Surrogate-model predictions

1. cubic CoSi(110)/B27-TiB(001) interface: ML-r²SCAN+rVV10 W_sep 4.44 J m⁻²
2. Pm-3m ScAl3(110) on P63/mmc Ho(10-10): ML-r²SCAN+rVV10 W_sep 2.72 J m⁻²
3. Fe(110) on B-ended W2B(001) (CuAl2 structure): ML-r²SCAN+rVV10 (remark: this method has passed no lab check, and failed one on pairs that react) W_sep 4.73 J m⁻²
4. OsB2(110)–Os(0001) interface: ML-r²SCAN+rVV10 (remark: this method has passed no lab check, and failed one on pairs that react) W_sep 4.63 J m⁻²
5. Pnnm Pd2B(110) on P21/c MoO2(100): ML-r²SCAN+rVV10 W_sep 1.24 J m⁻²
6. MoSi2-type TaNi2(110)/L12 NbRh3(110) interface: ML-r²SCAN+rVV10 W_sep 5.02 J m⁻²
7. cubic Dy2O3(110)/cubic Rb2Te(110) interface: ML-r²SCAN+rVV10 W_sep 0.58 J m⁻²
8. cubic Mo3Ge(100)/monoclinic ScTaO4(010) interface: ML-r²SCAN+rVV10 (remark: this method failed a lab check: work of separation) W_sep 1.67 J m⁻²
9. P4/mmm NbRu(101) on P63/mmc Nb2AlC(10-10): ML-r²SCAN+rVV10 W_sep 3.71 J m⁻²
10. rhombohedral MgPSe3(0001)/cubic KCl(110) interface: ML-r²SCAN+rVV10 W_sep 0.21 J m⁻²
11. cubic Nb3Sn(111)/cubic CdF2(111) interface: ML-r²SCAN+rVV10 (remark: this method failed a lab check: work of separation) W_sep 1.58 J m⁻²
12. tetragonal Sn(100)/orthorhombic TlAgTe(001) interface: ML-r²SCAN+rVV10 (remark: this method failed a lab check: work of separation) W_sep 0.7 J m⁻²